About these data: all values are estimated by a machine-learned model of the named method and are neither calculated nor measured. Some random noise has been added.

Using surrogate HSE06, we find that the binding energy for Pt at a site normally held by Ge and the Mn_Ge substitutional defect on neighbouring sites in SiGe, ordered as zinc blende (the real alloy is random) (remark: all defects neutral) is 0.3 eV.
The surrogate HSE06 association energy (energy released on pairing, with all species neutral) for one Sn atom in place of a host Ge atom directly beside one Nb atom in place of a host Si atom in SiGe is 0.01 eV.
Q: What is the surrogate HSE06 interstitial detachment energy (cost of moving the added interstitial far from the cluster, all species neutral) for the vacancy-dopant cluster SeV in silicon after capturing an extra Ni atom between lattice sites? A: about 2.96 eV.
For interstitial Ta held at a complex of one vacancy and three Sb on adjoining lattice sites in silicon, we find the surrogate HSE06 trap binding energy (last interstitial only, all species neutral, positive if trapped) to be about 2.4 eV.
According to surrogate HSE06, the incremental binding energy (separate cluster and interstitial minus the combined complex, all neutral) for the Ga2V cluster in Ge after capturing interstitial Nb equals 2.51 eV.
If surrogate HSE06 is used for a complex of substitutional B on the Si site and Hf at an interstitial site at nearest-neighbour separation in SiGe, the resulting pair stabilization energy (energy saved by combining two neutral defects into a neutral complex) is 1.47 eV.
Result for the defect in Si (Fd-3m) made by adding the Cl interstitial to the vacancy-dopant cluster In4V (remark: all defects neutral), surrogate HSE06 level, stepwise interstitial binding energy: 3.8 eV.
The table lists the surrogate HSE06 neutral complex binding energy for the first-neighbour pair formed by O at an interstitial site and the Ni_Ge substitutional defect in SiGe as 0.2 eV.
The surrogate HSE06 functional places the interstitial trapping energy for the defect in Ge made by adding one vanadium atom in an interstitial position to a complex of one vacancy and two P on adjoining lattice sites (remark: all defects neutral) at about 3.5 eV.
We report the surrogate HSE06 defect-pair binding energy (all species neutral, positive for attraction) for a complex of substitutional Al on the Ge site and one N atom in place of a host Ge atom at nearest-neighbour separation in germanium as 2.0 eV.
Surrogate HSE06 predicts the interstitial-to-cluster binding energy for the O interstitial trapped by a complex of one vacancy and one Te on adjoining lattice sites in Si (Fd-3m) (remark: all defects neutral) to be 2.39 eV.
Evaluating the overall binding energy for a monovacancy with two Sn and one B substituted in its first shell in germanium (remark: all defects neutral) with surrogate HSE06 gives 1.4 eV.
If you need the defect-defect binding energy for a single Fe atom replacing Si immediately neighbouring Pt substituting for Ge in SiGe, ordered as zinc blende (the real alloy is random) (remark: all defects neutral), surrogate HSE06 gives 0.5 eV.
The surrogate HSE06 number for the binding energy (energy released when two neutral defects form a neutral pair) of substitutional Cl directly beside one Ru atom in place of a host Ge atom in germanium is 1.3 eV.
Property: complex binding energy (sum of the two neutral formation energies minus that of the neutral pair); system: a defect pair in SiGe, ordered as zinc blende (the real alloy is random) with Ag occupying one Ge site next to a single Li interstitial; surrogate HSE06 value: about 1.42 eV.
